Estimates for ideal, clean interfaces

* magnesium bromide (0001) grown on zinc germanium nitride (100): surrogate r2SCAN+rVV10 interfacial work of separation 0.32 J/m2
* Pnma PbBr2(101) on C2/c Nb2O5(001): surrogate r2SCAN+rVV10 interfacial work of separation 0.45 J/m2
* indium monotelluride (100) grown on silver(100): surrogate r2SCAN+rVV10 interfacial work of separation 1.13 J/m2
* nickel(111) grown on potassium bromide (100): surrogate r2SCAN+rVV10 (remark: this method failed a lab check: work of separation) interfacial work of separation 0.44 J/m2